Surrogate-model predictions for materials that may not exist.

With ML-r2SCAN meta-GGA, we obtain for CuSbTe (Pnma, orthorhombic) a K_0 of 50.7 GPa. With ML-r2SCAN meta-GGA, we obtain for La3PdPt2 (R-3c) a K_0 of 75 GPa. Calculations on Ta4InC2P (P3m1, trigonal) with ML-r2SCAN meta-GGA yield a K_0 of 209 GPa. Calculations on MgTi4Se8 (R-3m, rhombohedral) with ML-r2SCAN meta-GGA yield a K_0 of 44.9 GPa. With ML-DFT (PBEsol), we obtain for LiY3Ag4TeSe6 (P-1, triclinic) a K_0 of 55 GPa. Calculations on Bi3YO6 (R-3, rhombohedral) with ML-r²SCAN+rVV10 yield a K_0 of 69 GPa. Calculations on ordered PdZn0.5Mg0.5 (P4/mmm, tetragonal) with ML-r2SCAN meta-GGA yield a K_0 of 133 GPa. Calculations on Ca4ScPS4 (P4/nmm) with ML-r2SCAN meta-GGA yield a K_0 of 68 GPa. With ML-r²SCAN+U+rVV10, we obtain for BaMgVZnF16 (P-1, triclinic) a K_0 of 26.8 GPa. With ML-r²SCAN+rVV10, we obtain for Sr3C4Te (C2/m, monoclinic) a K_0 of 44.2 GPa. With ML-r²SCAN+U+rVV10, we obtain for BaLa15Ni8O32 (P1, triclinic) a K_0 of 145 GPa. Calculations on Si2Ni3SnAs5Pd9 (P6/mmm, hexagonal) with ML-r2SCAN meta-GGA yield a K_0 of 150 GPa.